Surrogate-model predictions

Task: estimate the surrogate HSE result for Na(Hf)–Ta(Hf) in ferroelectric orthorhombic HfO2 (remark: shallow levels aren't counted).
Answer: ε(6−/8−) − Ev 5.91 eV

Task: estimate the ML-predicted HSE result for F(O)–Mo(Zr) in baddeleyite (ZrO2) (remark: shallow levels aren't counted).
Answer: ε(0/−) − Ev 5.1 eV

Task: estimate the ML-predicted HSE result for C(i)–Mn(i) in alpha-Al2O3 (remark: shallow levels aren't counted).
Answer: ε(2+/+) − Ev 3.12 eV

Task: estimate the surrogate HSE result for Zn(Ga)–Ni(i) in GaN (remark: shallow levels aren't counted).
Answer: ε(+/0) − Ev 1.4 eV

Task: estimate the ML-predicted HSE result for K on Al's site next to Mg on Al's site in wurtzite AlN (P63mc) (remark: shallow levels aren't counted).
Answer: ε(0/−) − Ev 1.09 eV

Task: estimate the estimated HSE result for In on Si's site next to interstitial Cr in 4H-SiC (P63mc) (remark: shallow levels aren't counted).
Answer: ε(+/0) − Ev 1.57 eV

Task: estimate the ML-predicted HSE result for F on O's site next to interstitial Ni in β-Ga2O3 (C2/m) (remark: shallow levels aren't counted).
Answer: ε(3+/2+) − Ev 2.03 eV

Q: What does estimated HSE give for As(O)–H(i) in α-quartz SiO2 (P3221) (remark: shallow levels aren't counted)?
A: The ε(2+/+) − Ev is 1.27 eV.